Rough figures, taken from calculations and perturbed at random

Formula; Symmetry; System; Functional; Remark; Result
diamond-cubic Ge; Fd-3m; B on Ge's site next to Sn on Ge's site; approximate HSE06; -; charge-neutral pair binding energy -0.33 eV
polar orthorhombic HfO2; -; 1NN complex of F at a site normally held by O with Si at a site normally held by Hf; approximate HSE06; "some electrons of F_O–Si_Hf(-3) may be the host's own; some electrons of F_O–Si_Hf(-5) may be the host's own; F_O–Si_Hf(-5) may not be converged; the host may rearrange around F_O–Si_Hf(-5)"; transition level for -3/-5 relative to the VBM 6.01 eV
zinc-blende GaAs; F-43m; Be on Ga's site next to interstitial H; approximate HSE06; -; binding energy at E_F = mid-gap 1.21 eV
diamond cubic Si; Fd-3m; C occupying one Si site directly beside Sb on the Si sublattice; approximate HSE06; -; binding energy when E_F lies at the valence band's top -0.42 eV
zinc-blende InP; -; C occupying one P site and a single P vacancy side by side; approximate HSE06; -; binding energy associated with C_P(-1) + v_P(+3) → C_P–v_P(+2) 0.78 eV
wurtzite AlN; P63mc; Mg_Al-V_N complex; approximate HSE06; -; binding energy (positive if they attract) (Mg_Al(-1) + v_N(+3) → Mg_Al–v_N(+2)) 1.89 eV
4H-SiC; -; Ge_Si-O_C pair; approximate HSE06; -; complex binding energy for total charge +1 0.21 eV
ZnO; No. 186; vanadium hopping between interstitial positions, wurtzite, q = +3, unpaired electrons: 2; approximate r²SCAN; In r2SCAN a form with the displaced host atom further from the guest, or the host further rearranged, lies up to 0.3 eV below the lowest compact form; three-dimensional migration energy 0.97 eV
Y2O3; Ia-3; Al migration by the vacancy mechanism, bixbyite, on Y's site, paired with a vacancy of Y, charge -3; approximate HSE06; -; migration barrier (in all three dimensions) 2.18 eV
beta-Ga2O3; C2/m; complex of Hf at a site normally held by Ga and the V_Ga defect at nearest-neighbour separation; approximate HSE06; "Hf_Ga–v_Ga can rearrange into a lower defect; v_Ga can rearrange into a lower defect"; defect-pair binding energy for Hf_Ga(+1) + v_Ga(-1) → Hf_Ga–v_Ga(0) 0.76 eV
wurtzite GaN; -; Ca on Ga's site next to interstitial Li; approximate HSE06; -; transition level above valence band (+1/0) -0.13 eV
α-Al2O3; R-3c; La_Al-Zn_Al complex; approximate HSE06; -; neutral complex dissociation energy 0.89 eV